A fitted model's guesses for possibly hypothetical materials.

LiCd2Sn2AsP8 [P-1] | ML-r²SCAN+rVV10 and r²SCAN | hole Frohlich coupling 0.40
Ac3Bi4Sb3W2O23 [#59] | ML-r2SCAN | hole Frohlich coupling 6.3
CaCdFe4O8 [Fd-3m] | ML-r2SCAN | hole Frohlich coupling 2.82
Ca4Sc3InO10 [#36] | ML-r2SCAN | hole Frohlich coupling 4.7